A fitted model's guesses for known or invented materials (not first-principles results).

Within ML-r2SCAN+rVV10 with HSE06 band edges, a Ta4AlC3(0001) [P6_3/mmc] contact to Zn2PN3(100) [Cmc2_1] (remark: this method failed a lab check) is found to have a Schottky barrier Φ_p of 2.56 eV.
TeTaSn (space group P4/nmm) was studied in ML-DFT-r2SCAN, where its spectral position of the reflectivity minimum equals 527 nm.
Within ML-DFT-r2SCAN, Mg14 Si1 Ta1 (space group Amm2) is found to have a smallest principal plasma frequency of 3.18 eV.
amorphous 23.5La2O3-35.8TeO2-24.7HfO2-16SiO2 (mol%) was studied in ML-r2SCAN with HSE06's shift (remark: a learned potential made the glass; this method failed a lab check), where its real part of the refractive index at 633 nm equals 2.001.